Estimates, from a fitted model

# ML-estimated θ_D [K]
trigonal PrAl2Ge2 [P-3m1] is 310
NbPbSe2 is 160
PCu2Bi2Se2O4 is 230
Cr5SiB2 is 700
SrFe4P12 is 650
Sc2HgS4 is 260
Hf4Rh2O is 180
Ta2Mn3Ge is 370
VPdTe5 is 160
K2PC2S5O4 is 240
YbNi2In is 240
HoO is 360
ErMgTe [P-62m] is 230
LaIr0.9Pd0.1Si3 is 380
tetragonal Ce0.96Ho0.04Pd2Si2 [I4/mmm] is 310
Al2Be3Ge6O18 is 600
Ce0.39La0.61B6 is 720
PrCo4Ge2 is 340
Er9Re10Ge10 is 270
Ag2BMo3 is 340
Dy3Al5O12 is 640
Li4Si5O12 is 670
La3Ir is 140
V3Re7 is 340